Estimates, from a fitted model

ML-estimated static dielectric constant ε(0)
HfSnO4 | 15.7